Surrogate-model predictions

{"formula": "Pd(111) on MgCO3(10−14) (calcite structure)", "xc": "ML-estimated r2SCAN+rVV10", "remark": "this method failed a lab check: a work of adhesion's change between two substrates", "work of separation W_sep [J/m²]": 0.66}
{"formula": "L12 NbRh3(100) on CrB-type nickel monoboride (110)", "xc": "ML-estimated r2SCAN+rVV10", "work of separation W_sep [J/m²]": 4.24}
{"formula": "δ-NbN(100) on rhombohedral NaRhO2(0001)", "xc": "ML-estimated r2SCAN+rVV10", "remark": "this method failed a lab check: work of separation", "work of separation W_sep [J/m²]": 0.47}
{"formula": "silver(111)/silicon nitride (0001) (β-silicon nitride structure)", "xc": "ML-estimated r2SCAN+rVV10", "remark": "this method failed its lab check", "work of separation W_sep [J/m²]": 1.01}